ML estimates for possibly hypothetical materials:

ML-HSE06 + spin-orbit coupling gives the In0.375Ga0.625As0.875Sb0.125/In0.375Al0.625As0.75P0.25 heterojunction, (110) orientation, at the in-plane lattice constant of Ge (remark: this method failed a lab check) an electron barrier from the first layer into the second of 0.36 eV.
ML-HSE06 + spin-orbit coupling gives the AlAs0.0625P0.375Sb0.5625/InP heterojunction, (001) orientation, at the in-plane lattice constant of InAs0.0625P0.9375 (remark: this method failed a lab check) an electron barrier from the first layer into the second of -0.44 eV.